Estimates, from a fitted model

Columns: ML-estimated formation enthalpy [eV per atom]; ML-estimated volume per atom [Å³]; ML-estimated total thermal conductivity [W/(cm K)]; ML-estimated Young modulus [GPa]; ML-estimated highest phonon frequency [cm⁻¹]
ScI3 -1.40, 38.3, 0.0124, 23.5, 250
CuC16O6N2 -0.06, 14.46, 0.054, 21.4, 2700
Ag3SbSe3 -0.18, 24.0, 0.00258, 18.4, 220
As6RuO12 -1.32, 14.60, 0.0276, 49.2, 890
Nb0.5Au0.5F1.5 -2.09, 14.47, 0.0260, 66, 540
Li17Al4 -0.09, 18.51, 0.293, 22.9, 390
Cs2ZnSO5 -1.98, 18.27, 0.0107, 39.1, 1200
BaY2F8 -4.40, 13.92, 0.0235, 95, 490
Rb8GeO6 -1.57, 22.7, 0.0084, 30.4, 540
Rb2ReBr6 -1.23, 32.5, 0.0065, 18.1, 240
Ge17Ru12 -0.33, 14.83, 0.054, 226, 320
KC3 (I4/mcm, #140) 0.12, 18.74, 0.075, 32.7, 2300
Rb2Mg2Al2Mo3O15 -2.55, 15.68, 0.0217, 68, 1000
AsF4 -2.14, 15.15, 0.0147, 20.3, 770
Li2BeCl4 -1.96, 19.70, 0.0164, 27.6, 590
Al3ScO6 (Cmc21, #36) -3.58, 10.01, 0.075, 274, 860
Si0.9Sn0.1 (Fd-3m, #227) -0.01, 21.2, 0.260, 135, 510
ScPr2 -0.09, 31.2, 0.090, 46.9, 160
Ta3Pt -0.39, 17.12, 0.090, 292, 230
LiSrN -0.60, 17.35, 0.0342, 76, 610
WSeO5 -1.60, 14.13, 0.0213, 65, 1000
CdHfF6 -3.42, 17.26, 0.0290, 54, 630
Al6H7 (Pnnm) 0.00, 12.70, 0.160, 61, 1700
Rb2Mo3O10 -2.09, 17.31, 0.0203, 30.3, 1000